Compound  Symmetry  Functional  Bare intraband plasma frequency ħω_p [eV]
La3Si5  No. 63  ML-r2SCAN  2.75
CeMg2Cu9  No. 194  ML-r2SCAN  3.46
Ba5Zn4Ag  No. 123  ML-r2SCAN  4.21
VMoGaC  No. 164  ML-r2SCAN  4.09
Pd2In6Ga  No. 12  ML-r2SCAN  5.70
Mg2Au2Ga  Cmm2  ML-r2SCAN  6.23
La2Au2NbSi  No. 156  ML-r2SCAN  2.43
Ca3Zr2TaN6  No. 12  ML-r2SCAN  3.81
La15Ti5Al8Fe6B44  No. 166  ML-r2SCAN  1.55
Sc4Ge6Ir17Pd2Se2  No. 166  ML-r2SCAN  2.69
Au3RuSn2  No. 6  ML-r2SCAN  4.14
Nb5NiIn4  No. 123  ML-r2SCAN  4.21